Estimates, from a fitted model

For each compound: ML-estimated band gap energy [eV]; ML-estimated melting temperature [K]; ML-estimated volume per atom [Å^3]
Zn0.2465Hg0.7395Te0.755Sb0.259, 0.54 759 30.1
Bi2Te2.88Se0.12, 0.19 852 33.5
Nb1.2Ta0.8Bi2CaO9, 3.58 1579 13.31
lithium mercury lanthanum oxide Li0.9Hg0.1La2O4, 4.02 1792 14.06
ordered Ba0.75Ca0.25Te, 3.09 1879 39.7
P21/c Au0.04Ag1.96S, 1.17 1013 19.09
cesium zinc selenide Cs2Zn3Se4, 3.19 1295 28.8
copper lithium tin sulfide Cu1.86Li0.14SnS3, 1.03 1054 20.2
rubidium potassium bromide Rb0.06K0.94Br, 7.12 957 36.5
Hf0.97Si0.03N1.33, 2.10 2635 10.98
Tl2Ga2SeS2.7Te0.3, 2.26 1010 25.6
NaVCO5, 2.68 856 12.08
K2P4Se4O19, 4.83 837 14.07
La0.9Y0.1C6N9, 4.52 824 14.60
hafnium strontium aluminum nitride Hf3Sr9Al6N16, 2.93 1984 14.90
lanthanum calcium oxide LaCa2O5, 4.52 1993 14.27